Estimates for ideal, clean interfaces

{"compound": "film of hafnium tritelluride (001) [P2₁/m] on zinc fluoride (100) [P4₂/mnm]", "method": "ML-estimated r²SCAN+rVV10", "remark": "this method failed a lab check: work of separation", "work per unit area to separate the interface into two free surfaces [J/m^2]": 0.25}
{"compound": "Pnma PtGe(011) on C2/c Cu6Sn5(001)", "method": "ML-estimated r²SCAN+rVV10", "work per unit area to separate the interface into two free surfaces [J/m^2]": 1.97}
{"compound": "film of copper scandium oxide (112̄0) [P6₃/mmc] on magnesium aluminate (100) [Fd3̄m]", "method": "ML-estimated r²SCAN+rVV10", "work per unit area to separate the interface into two free surfaces [J/m^2]": 2.43}
{"compound": "film of Cu₁₅Si₄(100) [I4̄3d] on vanadium(100) [Im3̄m]", "method": "ML-estimated r²SCAN+rVV10", "work per unit area to separate the interface into two free surfaces [J/m^2]": 3.81}
{"compound": "P-31c Ti3O(10-11) on Pm-3m YZn(110)", "method": "ML-estimated r²SCAN+rVV10", "work per unit area to separate the interface into two free surfaces [J/m^2]": 2.91}
{"compound": "CuZn(110)/potassium chloride (001) interface", "method": "ML-estimated r²SCAN+rVV10", "remark": "this method failed a lab check: a work of adhesion's change between two substrates", "reversible work per unit area to separate the interface into two free surfaces [J/m^2]": 0.33}
{"compound": "film of gallium(001) [Cmce] on arsenic trisulfide (010) [P2₁/c]", "method": "ML-estimated r²SCAN+rVV10", "remark": "this method failed a lab check: work of separation", "work per unit area to separate the interface into two free surfaces [J/m^2]": 0.39}
{"compound": "film of Zr₉S₂(101) [I4₁/amd] on molybdenum dioxide (101̄) [P2₁/c]", "method": "ML-estimated r²SCAN+rVV10", "work per unit area to separate the interface into two free surfaces [J/m^2]": 3.57}
{"compound": "Ni(111) on B-ended TiB2(0001) (aluminium diboride structure)", "method": "ML-estimated r²SCAN+rVV10", "remark": "this method has passed no lab check, and failed one on pairs that react", "reversible work per unit area to separate the interface into two free surfaces [J/m^2]": 5.3}
{"compound": "film of HoTl(111) [Pm3̄m] on indium antimonide (111)A [F4̄3m]", "method": "ML-estimated r²SCAN+rVV10", "remark": "this method failed a lab check: work of separation", "work per unit area to separate the interface into two free surfaces [J/m^2]": 1.78}
{"compound": "film of titanium nitride (100) [Fm3̄m] on LaMg₂(111) [Fd3̄m]", "method": "ML-estimated r²SCAN+rVV10", "work per unit area to separate the interface into two free surfaces [J/m^2]": 1.38}
{"compound": "R-3m PtCoO2(01-12) on P63mc AlN(0001)B", "method": "ML-estimated r²SCAN+rVV10", "remark": "this method failed a lab check: work of separation", "work per unit area to separate the interface into two free surfaces [J/m^2]": 2.23}